Surrogate-model predictions for known or invented materials.

When Al5Zn2Cr2Ag2 (R-3m) is calculated with ML-DFT-r2SCAN, the compression modulus is 96 GPa. We ran ML-HSE06 with spin–orbit coupling on Ga0.28125Ge0.6875Sn0.03125/Si0.625Ge0.375 on Si0.25Ge0.75(001) (remark: this method failed a lab check) and found that its conduction band lineup (second layer measured from the first layer) is -0.41 eV. When a (130)-oriented surface of orthorhombic Mg16PS15 (No. 26) (from the bulk band edges) is calculated with ML-r²SCAN+rVV10, the IP is 4.71 eV. We ran an ML model of the study of a defect (r²SCAN+rVV10, against HSE06's band edges, with one trapped carrier's self-interaction removed) on Ag on Cd's site in Cd5Se4S (P3m1) (remark: further charges may be stable) and found that its energy of formation of the defect with the Fermi energy at the gap centre, in the growth limit that favours it is 0.58 eV. When Lu2SnO4F2 (Pnma) is calculated with ML-DFT-r2SCAN, the mean κ_lat at 300 K with no phonon–isotope scattering (r2SCAN phonon BTE) is 4.6 W/(m·K). We ran ML-r²SCAN+rVV10 on triclinic Sc3AlGa2Ni3S12 (No. 1) and found that its electron band mass is 3.2 m₀. We ran ML-DFT-HSE06 on a (112)-oriented surface of tetragonal InGaAs2 (No. 115) (from the bulk band edges) and found that its IP is 5.17 eV. We ran ML-r²SCAN+rVV10 with HSE06 band edges on monolayer HfSe2 on Pt(111) (remark: this method failed a lab check) and found that its n-type Schottky barrier is 0.49 eV. When a film of cubic Nb3Sn (110) on face-centered cubic Rh (100) is calculated with ML-r²SCAN+rVV10 (remark: this method failed a lab check), the W_sep is 6.09 J/m^2. We ran ML-HSE06 with spin–orbit coupling on In0.6875Ga0.3125As/InAs on AlAs0.6875Sb0.3125(001) (remark: this method failed a lab check) and found that its valence band lineup (first layer measured from the second layer) is -0.09 eV. When cubic Zr4CoAl (No. 221) is calculated with ML-DFT-r2SCAN, the ΔHf is -0.20 eV/atom. We ran ML-DFT-HSE06 on rhombohedral GaVMo3Te8 (No. 160) and found that its estimated bandgap energy is 0.78 eV. When the interface between Ni (111) and Sr-terminated SrVO3 (001) is calculated with ML-r²SCAN+rVV10 (remark: this method failed a lab check), the W_sep is 1.24 J/m^2. We ran ML-HSE06 with spin–orbit coupling on In0.375Ga0.625As0.875Sb0.125/In0.75Al0.25P on AlSb(110) (remark: this method failed a lab check) and found that its conduction band lineup (second layer measured from the first layer) is 0.57 eV. We ran ML-DFT-r2SCAN on orthorhombic Fe3NiP3 (No. 62) and found that its ΔHf is -0.39 eV/atom. We ran ML-r²SCAN with HSE06 band edges on the ZnO (000-1)–ErBi interface (remark: this method failed a lab check; 4f levels left out) and found that its n-type Schottky barrier is 0.13 eV. We ran ML-r²SCAN+rVV10 with HSE06 band edges on an InSe (0001) (P-6m2)/orthorhombic Zn2SnO4 (001) [spinel (100)] heterostructure and found that its valence band lineup (film measured from the substrate) is 0.61 eV. When rhombohedral In2VTe3O12 (No. 166) is calculated with ML-DFT-HSE06, the estimated bandgap energy is 1.92 eV. When the (210) surface of La5SnAs2 (I4/mcm) is calculated with ML-DFT-r2SCAN, the workfunction is 2.86 eV. When Sr2PdHfO6 (P21/c) is calculated with ML-DFT-r2SCAN (remark: without LO-TO splitting), the maximum zone-center phonon frequency (no LO-TO splitting) is 784 cm^-1. When orthorhombic RbTl2NbO4 (No. 31) is calculated with ML-r²SCAN+rVV10, the electron band mass is 0.73 m₀. We ran ML-r²SCAN+rVV10 on amorphous La11S32Te57 (remark: a learned potential made the glass) and found that its E is 22.0 GPa. We ran ML-DFT-r2SCAN on a solid solution of zirconium in gold at a temperature of 600 K and found that its grain boundary segregation free energy is -0.20 eV. We ran ML-DFT-r2SCAN on InNbN3 (R-3) and found that its r2SCAN-calculated ε_inf is 10.3.